{"formula": "film of Ca3Ti2O7(100) (Cmc21) on Li3Sb(100) (Fm-3m)", "xc": "ML-r2SCAN+rVV10", "remark": "this method failed a lab check", "separation work [J m⁻²]": 1.27}
{"formula": "R-3m Cs2O(0001) on Pm-3m CsPbBr3(100)", "xc": "ML-r2SCAN+rVV10", "remark": "this method failed a lab check", "separation work [J m⁻²]": 0.29}
{"formula": "P21/c SrNb2O6(010) on Cmcm InI(001), fit 2", "xc": "ML-r2SCAN+rVV10", "remark": "this method failed a lab check", "separation work [J m⁻²]": 0.49}
{"formula": "film of CaO(100) (Fm-3m) on TiSi(001) (Pnma)", "xc": "ML-r2SCAN+rVV10", "remark": "this method failed a lab check", "separation work [J m⁻²]": 1.14}
{"formula": "film of RbH(100) (Fm-3m) on HfO2(001) (P42/nmc)", "xc": "ML-r2SCAN+rVV10", "remark": "this method failed a lab check", "separation work [J m⁻²]": 0.47}
{"formula": "film of KN3(100) (I4/mcm) on CuRhO2(01-12) (R-3m)", "xc": "ML-r2SCAN+rVV10", "remark": "this method failed a lab check", "separation work [J m⁻²]": 0.75}
{"formula": "film of Rb2PtCl6(111) (Fm-3m) on CaO(100) (Fm-3m)", "xc": "ML-r2SCAN+rVV10", "remark": "this method failed a lab check", "separation work [J m⁻²]": 0.35}
{"formula": "F-43m LuNiSb(100) on Fd-3m Si(110)", "xc": "ML-r2SCAN+rVV10", "remark": "this method failed a lab check", "separation work [J m⁻²]": 2.21}
{"formula": "film of WC(11-20) (P-6m2) on Hf(10-10) (P63/mmc)", "xc": "ML-r2SCAN+rVV10", "remark": "this method failed a lab check", "separation work [J m⁻²]": 5.04}
{"formula": "film of NiSi2(110) (Fm-3m) on RuSb2(101) (Pnnm)", "xc": "ML-r2SCAN+rVV10", "remark": "this method failed a lab check", "separation work [J m⁻²]": 1.97}
{"formula": "film of Ir3Si(001) (I4/mcm) on TiC(100) (Fm-3m)", "xc": "ML-r2SCAN+rVV10", "remark": "this method failed a lab check", "separation work [J m⁻²]": 4.09}
{"formula": "film of NaF(100) (Fm-3m) on SrTiO3(110) (Pm-3m)", "xc": "ML-r2SCAN+rVV10", "remark": "this method failed a lab check", "separation work [J m⁻²]": 0.47}